Machine-learning estimates, not calculations

1. hexagonal YSi2(10-11)/MoN(10-11) interface: ML-r2SCAN+rVV10 work of separation per unit area 2.84 J m-2
2. P4/mmm FePt(101) on Pnma Sr2Si(100): ML-r2SCAN+rVV10 (remark: this method failed a lab check: work of separation) work of separation per unit area 1.29 J m-2